Estimated by a model fitted to DFT

Calculations on a vacancy on the Hf site beside substitutional In on the Hf sublattice in monoclinic HfO2 (P21/c) with surrogate HSE06 yield a binding energy (positive if they attract) (In_Hf(-1) + v_Hf(-2) → In_Hf–v_Hf(-3)) of 0.08 eV.
Calculations on the Cl_i-Cr_i complex in monoclinic ZrO2 with ML-estimated HSE06 yield a binding energy (positive if they attract) (Fermi level at mid-gap) of 0.45 eV.
With ML-predicted HSE06, we obtain for interstitial C next to interstitial Cu in 4H-SiC (remark: shallow levels aren't counted) a (+2/+1) level measured from the valence band maximum of 0.68 eV.